Estimated by a model fitted to DFT

NbAu₂(101̄0) grown on PbI₂(0001); ML-estimated r²SCAN+rVV10 (remark: this method failed a lab check: work of separation); work of separation 1 J/m²
RuAl(111) grown on ZrGe₂(021); ML-estimated r²SCAN+rVV10; work of separation 4.17 J/m²
GaP(110) grown on BaSb₂O₆(101̄1); ML-estimated r²SCAN+rVV10; work of separation 0.94 J/m²
NiGe(101) grown on Sb(0001); ML-estimated r²SCAN+rVV10; work of separation 1.28 J/m²
V₂AlC(0001) grown on BaAgP(0001); ML-estimated r²SCAN+rVV10 (remark: this method failed a lab check: work of separation); work of separation 0.83 J/m²
YZn(110) grown on InF₃(0001); ML-estimated r²SCAN+rVV10 (remark: this method failed a lab check: work of separation); work of separation 2.35 J/m²
Li(110) grown on RbAlF₄(001); ML-estimated r²SCAN+rVV10 (remark: this method failed a lab check: work of separation); work of separation 0.01 J/m²
P4/mmm TaRu(110) on Fm-3m K2PtCl6(100); ML-estimated r²SCAN+rVV10 (remark: this method failed a lab check: work of separation); work of separation 1.02 J/m²
Cmcm InI(010) on R-3m CaCN2(01-12); ML-estimated r²SCAN+rVV10; work of separation 0.33 J/m²
LuNiSb(110) grown on InAs(110); ML-estimated r²SCAN+rVV10; work of separation 1.95 J/m²
P63/mcm Zr5Ge3(0001) on Pnma ZrGe(001); ML-estimated r²SCAN+rVV10; work of separation 2.95 J/m²
V₃B₄(001) grown on RuSe₂(100); ML-estimated r²SCAN+rVV10 (remark: this method failed a lab check: work of separation); work of separation 2.86 J/m²
PdCoO₂(011̄5) grown on Ni₂B(211); ML-estimated r²SCAN+rVV10; work of separation 3.07 J/m²
Nb₃Sn(111) grown on Nb₃Te(100); ML-estimated r²SCAN+rVV10; work of separation 3.89 J/m²
Nb₂B₃(010) grown on PrHg(110); ML-estimated r²SCAN+rVV10; work of separation 2.7 J/m²
BiNbO₄(100) grown on CaNb₂O₄(010); ML-estimated r²SCAN+rVV10; work of separation 1.63 J/m²